All values below are estimates from a machine-learned model of what the named method would give, not calculations or measurements. Some random noise has been added.

As for one Si atom in place of a host Mo atom and Ru substituting for Mo in adjacent positions in the monolayer MoS2 lattice, the defect-pair binding energy (all species neutral, positive for attraction) with ML-estimated HSE06 comes out at about 1.4 eV.
According to ML-estimated HSE06, the binding energy (energy released when two neutral defects form a neutral pair) for the P_O substitutional defect and the Mn_i defect side by side in hafnon, HfSiO4 equals about 5.02 eV.
Estimated binding energy (energy released when two neutral defects form a neutral pair) for an interstitial Ru atom and Mo substituting for Sn on neighbouring sites in litharge-type SnO (ML-estimated HSE06): 3.2 eV.
ML-estimated HSE06 | hafnon, HfSiO4 with a vacancy left by a missing Si atom sitting right next to Ta occupying one Si site | neutral complex binding energy | 3.7 eV
The neutral-state binding energy for the 1NN complex of the Sb-on-O substitution with a single Sb atom replacing O in MgO, according to ML-estimated HSE06, is 2.6 eV.
The ML-estimated HSE06 functional places the neutral complex binding energy for monolayer WS2 with Se at a site normally held by S sitting right next to an added Mn atom on top of the layer at 0.5 eV.
Within the ML-estimated HSE06 approximation, the neutral-pair binding energy (positive when the pair is more stable than its separate neutral parts) for α-Al2O3 with the B_i defect sitting right next to Bi occupying one O site takes the value 5.6 eV.
The defect-pair binding energy obtained with ML-estimated HSE06 for a pair of adjacent defects in monolayer WSe2 comprising the Se monovacancy and P occupying one W site (remark: all defects neutral) is 1.8 eV.
The ML-estimated HSE06 result for the pair binding strength (energy by which the neutral pair lies below its separate neutral constituents) of a pair of adjacent defects in zinc-blende GaAs comprising Ag at an interstitial site and the Si-on-As substitution is 1.2 eV.
For interstitial Nb and one Ni atom in an interstitial position side by side in hexagonal La2O3, the pair binding energy (neutral charge states, negative if unbound) expected from ML-estimated HSE06 is 1.7 eV.
ML-estimated HSE06 puts the defect-pair binding energy (all species neutral, positive for attraction) for the nearest-neighbour pair of the La_Mo substitutional defect and substitutional Zn on the Mo site in bulk 2H-MoS2 at 0.6 eV.
What does ML-estimated HSE06 give for the neutral-pair binding energy (positive when the pair is more stable than its separate neutral parts) of a pair of adjacent defects in orthorhombic Si2N2O comprising In substituting for Si and Ru at an interstitial site? 5.3 eV.
When the 1NN complex of the Hf interstitial with substitutional N on the C site in diamond is treated with ML-estimated HSE06, the neutral complex binding energy is about 5.3 eV.
Checked the ML-estimated HSE06 pair binding energy (neutral charge states, negative if unbound) for one Si atom in place of a host Ga atom in the first coordination shell of the Zn interstitial in zinc-blende GaSb and got 0.29 eV.
Q: What is the ML-estimated HSE06 binding energy for Hf at an interstitial site paired with substitutional Pd on the Zn site at nearest-neighbour distance in zinc-blende ZnS (remark: all defects neutral)? A: 3.7 eV.
